* gallium nitride (0001)–FeZn₁₃ interface: ML-r2SCAN with HSE06 band edges (remark: this method failed a lab check) electron barrier 1.0 eV
* MgCu2 on 3C-SiC(001): ML-r2SCAN with HSE06 band edges (remark: this method failed a lab check) electron barrier 0.5 eV